Estimates for ideal, clean interfaces

Formula	Functional	Remark	Ideal work of separation (W$_{sep}$) [J m-2]
SrTiO$_{3}$(110) (Pm-3m) covered by V$_{3}$Ge(110) (Pm-3n)	surrogate r2SCAN+rVV10	this method failed a lab check: work of separation	2.6
MgTiO$_{3}$(01-12) (R-3) covered by Co(100) (Fm-3m)	surrogate r2SCAN+rVV10	this method failed a lab check: work of separation	1.4